Surrogate-model predictions

estimated r2SCAN+rVV10 gives cubic ZrB₁₂(111) with a cubic TmTl(111) overlayer a work of separation of 3.39 J/m². estimated r2SCAN+rVV10 predicts that cubic Al(111) with a tetragonal Sr₂Nb₅O₉(001) overlayer has a work of separation of 1.12 J/m². estimated r2SCAN+rVV10 predicts that the Os(0001)/Y₂Si₂O₇(110) (thortveitite type) interface (remark: this method failed a lab check: a work of adhesion's change between two substrates) has a work of separation of 1.05 J/m². estimated r2SCAN+rVV10 gives hexagonal BaAgP(10-10) with an orthorhombic Nb₅B₆(010) overlayer (remark: this method failed a lab check: work of separation) a work of separation of 1.67 J/m². estimated r2SCAN+rVV10 predicts that P-3m1 CaI2(0001) on I4/mcm AgAuF4(112) has a work of separation of 0.24 J/m². estimated r2SCAN+rVV10 gives orthorhombic Ca₂SnO₄(010) with a tetragonal BaMoO₄(001) overlayer a work of separation of 0.85 J/m². estimated r2SCAN+rVV10 gives cubic LiZn(100) with an orthorhombic CoB(110) overlayer a work of separation of 3.06 J/m². estimated r2SCAN+rVV10 predicts that tetragonal BaZrN₂(001) with a cubic Ir₃Ge₇(110) overlayer (remark: this method failed a lab check: work of separation) has a work of separation of 1.23 J/m².